formula, symmetry, functional, electron effective mass m* [m_0]
Sr2CeCu2S5, C2/m, ML-r2SCAN, 27.4
Mg20Te16Se3S, "P-3, No. 147", ML-r²SCAN+rVV10, 0.34
C22H28Mg2Cl2N4I6, "P-1, No. 2", ML-r²SCAN+rVV10, 6.7
UO2Cl2·H2O, P21/m, ML-r²SCAN+rVV10, 28